Crystal; Symmetry; Case; Theory; Remark; Result
AgCa2GeO4F; #62; -; ML-HSE06; -; estimated bandgap energy 3.56 eV
TbErAg2Se4; Cmm2; Ca on Er's site; ML-HSE06; "further charges may be stable; 4f levels left out"; charge-state transition level (-/0) referenced to the VBM 0.00 eV
SrTiO3 (100) [Pm-3m] with a SrH2 (100) [Pnma] overlayer; -; -; ML-r2SCAN+rVV10 with HSE06 band edges; -; barrier height for holes going from SrH2 to SrTiO3 1.38 eV
LiCuSe; #62; -; ML-r²SCAN; -; hole effective mass 0.64 m0
Ru(0001) on NiGe(210) (MnP structure); -; -; ML-r2SCAN+rVV10; this method failed a lab check; interfacial cleavage energy 3.40 J m⁻²
Cd3TeS2; #9; Te(Cd) center; ML-DD-RSH-CAM; further charges may be stable; charge-state transition level (0/+) referenced to the VBM 1.08 eV
amorphous B2O3/Nb2O5-doped GeO2 (11.8 mol% B2O3 and 6.5 mol% Nb2O5); -; -; ML-r²SCAN; a learned potential made the glass; ε_s 6.04
MgSiO3; R-3; (0001) surface, from the bulk band edges; ML-r²SCAN; -; ionization potential 5.47 eV
Sc6Zn7; Cccm; (131) surface; an ML model of the study of adsorption in HSE06+D4 (starting from r2SCAN's structures); -; ΔE_H* (HSE06+D4) -1.22 eV
CZSiS (Cu2ZnSiS4); #2; neutral Vac(Cu) center, Cu-rich regime; ML-r²SCAN; -; ΔE_f 0.46 eV
Nb2Se3 on AlN(000-1); -; -; ML-r2SCAN with HSE06 band edges; this method failed a lab check; electron Schottky barrier 3.24 eV
Au3Pt gate electrode on a-SiO2; -; -; ML-r²SCAN; a learned potential made the glass; rigid work of separation 0.11 J m⁻²
MnBC5O5F2; #43; -; ML-HSE06; -; estimated bandgap energy 5.20 eV
HfCu2Ru4Se3S8; P-1; -; ML-r2SCAN+rVV10; -; estimated bandgap energy 0.09 eV
Ta (110) on a SrMoO4 (001) substrate; -; -; ML-r2SCAN+rVV10; this method failed a lab check; interfacial cleavage energy 2.12 J m⁻²
CaMg8; #139; -; ML-r²SCAN; -; B_0 34.7 GPa